TlGa3S5 (P21/m) by ML-DFT-r2SCAN => predicted E_gap 2.8 eV
H22C18N3Cl3O3 (P21) by ML-r2SCAN+rVV10 => predicted E_gap 3.4 eV
Ge3MgO9Ti (P-1) by ML-TASK => predicted E_gap 3.3 eV
NbSi2Ti2 (P4/mbm) by ML-rev-vdW-DF2 => predicted E_gap 0.0 eV
Ge8Rh40Ta15 (Cm) by ML-revTPSS => predicted E_gap 0.0 eV
CoCuFeNiO4 (P21/m) by ML-r2SCAN+U => predicted E_gap 1.3 eV
Al68Cu9I3 (P-6m2) by ML-DFT-r2SCAN => predicted E_gap 0.0 eV
Ge3O9Rb2Sn (P63/m) by ML-DFT-r2SCAN => predicted E_gap 3.7 eV
Ba2CIrPt (R-3) by ML-DFT-r2SCAN => predicted E_gap 0.0 eV
Cu8S8Si4SnSr5 (I-42d) by ML-DFT-r2SCAN => predicted E_gap 0.5 eV
GaPtZn (Cm) by ML-DFT-r2SCAN => predicted E_gap 0.0 eV
O8P2SnTi (C2/m) by ML-DFT-r2SCAN => predicted E_gap 2.3 eV